Estimated by a model fitted to DFT

| formula | functional | remark | work of interfacial separation per unit area [J/m2] |
|---|---|---|---|
| AgMg(110)/scheelite-structured PbWO₄(001) interface | ML-r2SCAN+rVV10 | this method failed a lab check: a work of adhesion's change between two substrates | 0.9 |